Neural-network predictions for possibly hypothetical materials (not first-principles results).

KNaAl12N10O4 [Cm], (31-1) surface
functional: ML-r2SCAN+rVV10
IP: 4.6 eV